# Predictions of a model fitted to DFT for materials that may not exist

- Li5Ta24O49 (C2/m): ML-r2SCAN+rVV10 ΔE_f -2.87 eV per atom
- Co2CuGe2O7 (P1): ML-r2SCAN+U ΔE_f -1.50 eV per atom